Values estimated by a neural network for known or invented materials (not first-principles results):

Formula  Space group  Functional  Young modulus [GPa]
ScNiIn<sub>5</sub>  No. 123  ML-DFT (r2SCAN)  71
Rh<sub>4</sub>Pt<sub>3</sub>Ru  No. 229  ML-DFT (r2SCAN)  342